ML-r2SCAN+rVV10 with HSE06 band edges gives a Pb(111)/rhombohedral InSe(0001) stack, lattice match 2 (remark: this method failed a lab check) a Schottky barrier to the conduction band of -0.33 eV.
ML-r2SCAN+U gives Fr<sub>5</sub>AmO<sub>6</sub> (Cm, no. 8) (at 300 K) a lattice contribution to thermal conductivity in the isotopically pure limit of 0.72 W m⁻¹ K⁻¹.
ML-r2SCAN gives NaB<sub>3</sub>P<sub>3</sub>H<sub>6</sub> (Fm-3, no. 202) an effective hole mass of 5.3 m_e.
ML-r2SCAN+rVV10 gives the (331) surface of Sr8HO7 (Fm-3m) an E<sub>surf</sub> of 0.68 J/m².
ML-r2SCAN predicts that the (0001) surface of Zr3N4 (R-3m) has an E<sub>surf</sub> of 0.85 J/m².
ML-r2SCAN predicts that the neutral v<sub>Ga</sub> defect in C<sub>2</sub>H<sub>10</sub>BGa (P2<sub>1</sub>2<sub>1</sub>2<sub>1</sub>, no. 19) (Ga-rich) has an E<sub>f</sub> of 3.02 eV.
ML-r2SCAN gives Ag<sub>7</sub>Sn<sub>2</sub> (Cmmm, no. 65) a plasma frequency ω<sub>p</sub> of 6.52 eV.
ML-r2SCAN+rVV10 with HSE06 band edges predicts that Pm-3m VRh3(100) on Pnma LaLuO3(111) (remark: this method failed a lab check) has a Schottky barrier to the conduction band of 2.94 eV.
an ML model of the study of a defect (r2SCAN+rVV10, against HSE06's band edges) predicts that C on Sb's site in Sb2Te3 (R-3m) (remark: further charges may be stable) has a defect formation energy for a midgap Fermi level, minimized over the allowed atomic chemical potentials of 2.60 eV.
ML-r2SCAN+rVV10 gives Zr<sub>0.52</sub>La<sub>0.31</sub>Si<sub>0.13</sub>Ge<sub>0.04</sub>O<sub>1.845</sub> glass (remark: a learned potential made the glass) an E of 104 GPa.
ML-r2SCAN predicts that La<sub>9</sub>In<sub>5</sub>S<sub>21</sub> (R3, no. 146) (remark: without LO-TO splitting) has a highest phonon wavenumber at q = 0 (without LO–TO splitting) of 348 1/cm.
ML-r2SCAN+rVV10 with HSE06 band edges gives a Ba(110)/CaF<sub>2</sub>(111) (fluorite structure) stack a Schottky barrier to the conduction band of 1.46 eV.